Machine-learning estimates, not calculations

| Formula | Case | Theory | Migration barrier [eV] |
|---|---|---|---|
| Se1 Zn1 | selenium-vacancy-assisted migration of selenium-site phosphorus, q=+1 | estimated HSE06 | 1.66 |